Estimates only: a machine-learned model predicted what each named method would give, and no value below is a calculation or measurement. Some random noise has been added.

Within ML-estimated HSE06, the binding energy (neutral defects, positive if bound) for a pair made of gallium at a substitutional site and yttrium at a substitutional site in elemental silicon comes to about 0.98 eV.
Property: relaxed work of adhesion; system: an overlayer of Al3Sc(111) on zirconium carbide (001) (rock salt structure) with 8.3 N atoms per square nanometre at the buried interface (remark: not checked against measurements); ML-estimated r2SCAN value: about 1.0 J m-2.
As for the Co_i defect at the interface between tin and germanium(001) (remark: an idealized interface), the dopant segregation energy with ML-estimated r2SCAN comes out at -2.1 eV.
In the ML-estimated HSE06 description of a complex of the gold interstitial and the zinc interstitial (Au_i–Zn_i) in zircon-type HfSiO4, the binding energy of the complex for neutral defects (energy cost of separating the pair) is 2.3 eV.
System: the dopant-decorated vacancy B2Zn2V in diamond-cubic Ge (Fd-3m) (remark: all defects neutral); functional: ML-estimated HSE06; overall binding energy: 1.8 eV.
Going by ML-estimated HSE06, the complex binding energy (neutral pair from neutral constituents, energy released on pairing) for Zr_i-F_O in cubic Y2O3 (No. 206) should be -0.6 eV.
What does ML-estimated r2SCAN give for the minimum segregation energy (interface minus semiconductor interior, at the most favourable site) of trimolybdenum silicide on germanium(110) with S at an interstitial site at the interface (remark: an idealized interface)? about -2.05 eV.
For a Nb–Pt defect pair (NbSi–PtSi) in elemental silicon-I, ML-estimated HSE06 gives the binding energy (positive if they attract) (between neutral defects) as about 2.0 eV.
Based on ML-estimated r2SCAN, the interface segregation energy (lowest-energy interface site minus semiconductor bulk site) for interstitial Ni placed at the AlLaO3-on-germanium(001) interface (remark: an idealized interface; a learned potential made the glass) is estimated at -0.75 eV.
Evaluating the film-substrate work of separation (including relaxation, with the impurity remaining on the surface where it is more stable) for ruthenium aluminide (110) on lanthanum aluminate (10-14) (rhombohedral perovskite structure) with B at 0.92 monolayer coverage between them (remark: this method failed a lab check: a work of adhesion's change between two substrates) with ML-estimated r²SCAN+rVV10 gives 2.1 J m-2.
The neutral-interstitial binding energy that ML-estimated HSE06 assigns to a vacancy with one Te on neighbouring lattice sites in diamond cubic Si (Fd-3m) with Pt at an interstitial site attached is about 4.11 eV.
ML-estimated HSE06 pairing energy (isolated defects minus complex) for neutral defects for the complex formed by N incorporated on the Sb sublattice and a Hf interstitial in GaSb: 1.8 eV.
